Surrogate-model predictions

Crystal  Theory  Work of separation [J/m²]
AlSb(110) [F-43m]/Na3As(0001) [P63/mmc] junction  ML-r²SCAN+rVV10  0.4